Estimates from a network trained on simulations (not simulated directly)

* In2B3As5 (#44): ML-r²SCANh (remark: without LO-TO splitting) top zone-centre optical mode 691 cm^-1
* ZrHf2Cs7F19 (#12): ML-r²SCAN0 (remark: without LO-TO splitting) top zone-centre optical mode 634 cm^-1